Surrogate-model predictions for known or invented materials (not first-principles results):

We ran ML-r²SCAN on a film of Y on AlN(0001) and found that its interface energy is 0.17 J/m². When an isolated Sn solute atom in Au is calculated with ML-r²SCAN, the heat of solution from its element is 0.10 eV. When the (01-12) surface of IrZr6N (space group R-3) is calculated with ML-r²SCAN, the work function is 3.34 eV. When a Rb interstitial (Rb<sub>i</sub>) in HfMgGdRb<sub>3</sub>O<sub>6</sub> (space group C2, #5) is calculated with ML-HSE (remark: further charges may be stable), the transition level above valence band (0/-1) is 4.74 eV. We ran ML-r2SCAN+rVV10 on NiAl(110) on Ti5Si3(10−10) (Mn5Si3 structure) (remark: this method failed a lab check) and found that its work of separation is 3.33 J/m². When Sr6Y2Ga4O15 (space group C2) is calculated with ML-r2SCAN, quasi-harmonic to first order, the mean linear thermal expansion at 300 K by r2SCAN is 10.3 10⁻⁶/K. We ran ML-BEEF-vdW, on RPBE's structures on the GaAuSc (210) surface (space group Pnma, #62) and found that its adsorption energy of CH3 by BEEF-vdW is 0.51 eV. When CoSmB<sub>4</sub> (space group Cmmm, #65) is calculated with ML-r²SCAN, the phonon-limited resistivity at 300 K is 30.6 μΩ cm. We ran ML-DD-RSH-CAM on a Nb dopant on a Hf site (Nb<sub>Hf</sub>) in SnHfSi<sub>2</sub>O<sub>7</sub> (space group C2, #5) (remark: further charges may be stable) and found that its transition level above valence band (+1/0) is 2.12 eV. We ran ML-r2SCAN+rVV10 on amorphous Hf52B44H4 at 2.944 g/cm³ (remark: a learned potential made the glass) and found that its formation energy is -0.14 eV/atom. When N on the Ti site (N<sub>Ti</sub>) in Ti<sub>2</sub>CN<sub>4</sub> (space group Aea2, #41) is calculated with ML-HSE (remark: further charges may be stable), the transition level above valence band (+1/0) is 0.99 eV. We ran ML-r2SCAN+rVV10 with HSE06 band edges on ZnTe(110) with a MgI<sub>2</sub>(0001) overlayer and found that its valence offset (film less substrate) is -1.39 eV.